Q: What does ML-r²SCANh give for Y2SnTeSe3 [Pmm2]?
A: The static dielectric constant is 36.0.

Task: estimate the ML-r²SCAN+rVV10 result for monoclinic Li2Lu2MgSn2O8 [Pc].
Answer: static dielectric constant 14.8